Machine-learning estimates for possibly hypothetical materials

1. amorphous Hf0.95B0.05O0.83N0.76: ML-r2SCAN+rVV10 (remark: a learned potential made the glass) ΔE_form -2.69 eV per atom